Machine-learning estimates, not calculations

According to ML-r2SCAN+rVV10, the cubic Fe(100)/tetragonal BaCu$_2$O$_2$(001) interface (remark: this method failed a lab check: work of separation) has a work of separation of 1.3 J/m². According to ML-r2SCAN+rVV10, the monoclinic Ba$_2$ZnO$_3$(010)/rhombohedral GeTe(11$\bar{2}$0) interface has a work of separation of 0.5 J/m². At the ML-r2SCAN+rVV10 level, the hexagonal Ho(0001)/cubic BaF$_2$(111) interface (remark: this method failed a lab check: work of separation) shows a work of separation of 0.8 J/m². At the ML-r2SCAN+rVV10 level, the cubic CdS(100)/tetragonal Ga$_2$Te$_5$(121) interface shows a work of separation of 0.5 J/m². According to ML-r2SCAN+rVV10, the hexagonal ZnO(11$\bar{2}$0)/monoclinic HfZrO$_4$(102) [ferroelectric hafnia (210)] interface has a work of separation of 1.6 J/m². At the ML-r2SCAN+rVV10 level, the tetragonal TaTe$_4$(100)/cubic ZnSe(110) interface (remark: this method failed a lab check: work of separation) shows a work of separation of 0.3 J/m². At the ML-r2SCAN+rVV10 level, the hexagonal MoS$_2$(0001)/tetragonal BaTiO$_3$(110) interface shows a work of separation of 0.3 J/m². According to ML-r2SCAN+rVV10, the C15 PrPt$_2$(100)/rhombohedral perovskite LaCuO$_3$(01$\bar{1}$2) interface has a work of separation of 5.6 J/m². At the ML-r2SCAN+rVV10 level, the cubic GaAs(110)/orthorhombic Ca$_3$GeO(121) interface shows a work of separation of 1.1 J/m². At the ML-r2SCAN+rVV10 level, the trigonal Sb$_2$Te(0001)/tetragonal MoSi$_2$(001) interface shows a work of separation of 1 J/m². At the ML-r2SCAN+rVV10 level, the tetragonal Mo$_2$N(001)/tetragonal InGaAs$_2$(100) [zincblende (110)] interface (remark: this method failed a lab check: work of separation) shows a work of separation of 1.8 J/m². According to ML-r2SCAN+rVV10, the B2 NdZn(100)/cubic NbO(100) interface has a work of separation of 2.9 J/m². At the ML-r2SCAN+rVV10 level, the hexagonal Mg(10$\bar{1}$0)/tetragonal TiGa$_3$(001) interface shows a work of separation of 2 J/m². At the ML-r2SCAN+rVV10 level, NiAl(110) on Nb-ended NbB2(0001) (aluminium diboride structure) (remark: this method has passed no lab check, and failed one on pairs that react) shows a work of separation of 4.4 J/m². At the ML-r2SCAN+rVV10 level, the Ru(0001)–KCl(110) (rock salt structure) interface (remark: this method failed a lab check: a work of adhesion's change between two substrates) shows a work of separation of 0.6 J/m². According to ML-r2SCAN+rVV10, the cubic Fe$_4$N(110)/orthorhombic YSi(010) interface has a work of separation of 3 J/m².